Estimated by a model fitted to DFT

Crystal	Space group	Case	Functional	Migration barrier [eV]
CaF2	Fm-3m	diffusing Ge interstitials in charge state +2, fluorite-type	ML-HSE06	1.64